A fitted model's guesses for possibly hypothetical materials.

Rb3In3Te4S2 in Pna21
functional: ML-r²SCAN+rVV10
gap slope with pressure: 44 meV/GPa

BaNZnFe2 in P4/nmm
functional: ML-r²SCAN
permittivity at 633 nm (ε2): 14.5

PdPtAuAl in P4mm
functional: ML-r²SCAN
absorption of a small sphere in water (400 to 700 nm): 24.0 μm²/μm³

TaV6Sb4 in P-6m2
functional: ML-r²SCAN
reflectance (550 nm): 49.9 %